Surrogate-model predictions

At the ML-estimated HSE06 hybrid DFT level, diffusion of the Cd(Si)-V(Si) complex in diamond-cubic elemental silicon [Fd-3m, #227] (q=0) shows a migration barrier of 2.06 eV. At the ML-estimated HSE06 hybrid DFT level, the complex formed by an interstitial Cl atom and Mo-site Re in 2H-molybdenum(IV) sulfide [P6_3/mmc, #194] shows a binding energy for Re(Mo)^• + Cl(i)^• -> (Re(Mo)–Cl(i))^•• (> 0 is attractive) of -0.25 eV.